{"formula": "In0.375Al0.625As0.875Sb0.125–AlSb0.6875As0.3125 heterointerface on InAs(001)", "xc": "ML-HSE06 + SOC", "remark": "this method failed a lab check", "VBO (first layer relative to the second layer) [eV]": -0.1}
{"formula": "Cd0.8125Mg0.1875S0.125Te0.875–CdTe heterointerface on Zn0.0625Mg0.9375Te(001)", "xc": "ML-HSE06 + SOC", "remark": "this method failed a lab check", "VBO (first layer relative to the second layer) [eV]": -0.2}